Neural-network predictions for possibly hypothetical materials (not first-principles results):

Calculations on GdNSeCl3 (#14) with ML-r2SCAN+rVV10 yield an energy separation to the next conduction band of 0.00 eV.

With ML-r2SCAN+rVV10, we obtain for B18H16FBrO (#4) an energy separation to the next conduction band of 0.01 eV.

Calculations on Ag2Mg3Cl8 (#12) with ML-r²SCAN yield an energy separation to the next conduction band of 1.48 eV.

Calculations on Rb3Nb2AsTe11 (#9) with ML-r2SCAN+rVV10 yield an energy separation to the next conduction band of 0.01 eV.

With ML-r²SCAN, we obtain for NaGaTe2 (#140) an energy separation to the next conduction band of 2.61 eV.

Calculations on LiZrTl2GeF11 (#2) with ML-r²SCAN yield an energy separation to the next conduction band of 0.25 eV.

With ML-r2SCAN+rVV10, we obtain for CsRb3Li2Ca2Cl10 (#36) an energy separation to the next conduction band of 0.25 eV.

With ML-r²SCAN, we obtain for AgPS2 (#15) an energy separation to the next conduction band of 0.07 eV.

With ML-r²SCAN, we obtain for Mg3PN (Pm-3m) an energy separation to the next conduction band of 0.03 eV.

Calculations on Ag4I3Cl (I-42m) with ML-r2SCAN+rVV10 yield an energy separation to the next conduction band of 2.25 eV.

Calculations on CdB4Sb4S (#160) with ML-r2SCAN+rVV10 yield an energy separation to the next conduction band of 0.37 eV.

With ML-r2SCAN+rVV10, we obtain for Li2P3O7 (P63mc) an energy separation to the next conduction band of 0.01 eV.